Learned estimates of DFT results for possibly hypothetical materials (not simulated directly).

We ran ML-r2SCAN+rVV10 with HSE06 band edges on a film of AuSn(10-11) on Lu2Si2O7(010) (remark: this method failed a lab check) and found that its n-type Schottky barrier is 3.26 eV.

We ran ML-r²SCAN on MoSnOs6 [P-6m2, no. 187] and found that its incompressibility is 334 GPa.

When PtCoO2(0001) grown on Ti(0001) is calculated with ML-r2SCAN+rVV10 (remark: this method failed a lab check), the work of separation is 6.96 J/m².

We ran ML-r²SCAN on Zn7Ni4Ge4O7 [P-1, no. 2] and found that its shear modulus G is 36.6 GPa.